Estimated by a model fitted to DFT

| crystal | method | remark | separation work [J/m^2] |
|---|---|---|---|
| Al(001)/CdF2(110) (fluorite type) stack | ML-estimated r2SCAN+rVV10 | this method failed a lab check: a work of adhesion's change between two substrates | 1.25 |